Q: What does ML-r2SCAN+rVV10 with HSE06 band edges give for W(110) on BiOCl(001) (matlockite structure)?
A: The n-type SBH is -0.11 eV.

Task: estimate the ML-r2SCAN+rVV10 with HSE06 band edges result for the Rh (001)/polar orthorhombic hafnia-structured ZrO2 (110) interface.
Answer: n-type SBH 2.59 eV

Q: What does ML-r2SCAN+rVV10 with HSE06 band edges give for the Na (110)/Sr-terminated SrHfO3 (010) interface?
A: The n-type SBH is 1.81 eV.

Task: estimate the ML-r2SCAN+rVV10 with HSE06 band edges result for the Ni (001)/AlN (11−20) interface.
Answer: n-type SBH 3.09 eV

Task: estimate the ML-r2SCAN+rVV10 with HSE06 band edges result for the Cu (111)/BaF2 (110) interface.
Answer: n-type SBH 4.08 eV

Q: What does ML-r2SCAN+rVV10 with HSE06 band edges give for the W (110)/Bi2O3 (010) interface?
A: The n-type SBH is 1.04 eV.

Q: What does ML-r2SCAN+rVV10 with HSE06 band edges give for the CuPd (110)/Na2O (110) interface?
A: The n-type SBH is 1.25 eV.

Q: What does ML-r2SCAN+rVV10 with HSE06 band edges give for the Ir (001)/YAlO3 (010) interface?
A: The n-type SBH is 4.30 eV.

Task: estimate the ML-r2SCAN+rVV10 with HSE06 band edges result for the CuAu (101)/CaO (110) interface.
Answer: n-type SBH 2.51 eV

Q: What does ML-r2SCAN+rVV10 with HSE06 band edges give for the Zr (0001)/AlF3 (11−20) interface?
A: The n-type SBH is 2.95 eV.

Task: estimate the ML-r2SCAN+rVV10 with HSE06 band edges result for the Au (111)/CaMoO4 (112) interface.
Answer: n-type SBH 1.39 eV

Task: estimate the ML-r2SCAN+rVV10 with HSE06 band edges result for the CuZn (110)/InTaO4 (010) interface.
Answer: n-type SBH 1.84 eV

Task: estimate the ML-r2SCAN+rVV10 with HSE06 band edges result for Cu(111) on CaWO4(001) (scheelite structure).
Answer: n-type SBH 1.21 eV

Task: estimate the ML-r2SCAN+rVV10 with HSE06 band edges result for the Ir (001)/CaWO4 (001) interface.
Answer: n-type SBH 1.85 eV

Task: estimate the ML-r2SCAN+rVV10 with HSE06 band edges result for K(110) on Al2O3(0001) (corundum structure).
Answer: n-type SBH 2.90 eV

Task: estimate the ML-r2SCAN+rVV10 with HSE06 band edges result for Pd(111) on Sr-ended SrHfO3(010) (orthorhombic perovskite structure).
Answer: n-type SBH 3.20 eV

Q: What does ML-r2SCAN+rVV10 with HSE06 band edges give for the Nb (110)/LiNbO3 (11−20) interface?
A: The n-type SBH is 0.76 eV.

Task: estimate the ML-r2SCAN+rVV10 with HSE06 band edges result for the Zn (0001)/ThO2 (110) interface.
Answer: n-type SBH 2.75 eV

Q: What does ML-r2SCAN+rVV10 with HSE06 band edges give for Bi(0001) on BN(0001) (layered boron nitride structure)?
A: The n-type SBH is 2.93 eV.

Q: What does ML-r2SCAN+rVV10 with HSE06 band edges give for the Cu3Au (111)/AlF3 (01−12) interface?
A: The n-type SBH is 2.10 eV.

Task: estimate the ML-r2SCAN+rVV10 with HSE06 band edges result for the K (110)/α-cristobalite-structured SiO2 (101) interface.
Answer: n-type SBH 1.79 eV

Q: What does ML-r2SCAN+rVV10 with HSE06 band edges give for the Ag (111)/LiCl (110) interface?
A: The n-type SBH is 3.94 eV.

Q: What does ML-r2SCAN+rVV10 with HSE06 band edges give for the NiAl (110)/LiYF4 (112) interface?
A: The n-type SBH is 3.82 eV.

Q: What does ML-r2SCAN+rVV10 with HSE06 band edges give for CuZn(110) on TiO2(100) (rutile structure)?
A: The n-type SBH is 0.29 eV.